Task: estimate the ML-r2SCAN with HSE06 band edges result for a Sn_As center in tetragonal Ta₄Co₅As₅ [I-4] (remark: further charges may be stable).
Answer: transition level above valence band (0/-1) 0.99 eV